ML-HSE06 hybrid DFT gives Sr8Mn4Ga2Co2O23 (space group P-3m1) an estimated band gap of 0.52 eV.
ML-HSE06 hybrid DFT gives CaVSiO5 (space group P21/c, No. 14) an estimated band gap of 2.72 eV.
ML-GW (G0W0@r2SCAN) gives Zn2As2P3Pt3 (space group P63mc, No. 186) an estimated band gap of 0.43 eV.
ML-HSE06 hybrid DFT predicts that Ti4VSe4 (space group I4/m, No. 87) has an estimated band gap of 0.00 eV.
ML-HSE06 hybrid DFT gives TlAgNb2Te4 (space group C2/m) an estimated band gap of 0.00 eV.
ML-HSE06 hybrid DFT gives KAgY2F8 (space group P21/m, No. 11) an estimated band gap of 5.30 eV.
ML-DD-RSH-CAM with spin-orbit coupling predicts that ScInY2O6 (space group Pna21) has an estimated band gap of 6.47 eV.
ML-HSE06 hybrid DFT gives HfSnO2 (space group R-3m, No. 166) an estimated band gap of 0.00 eV.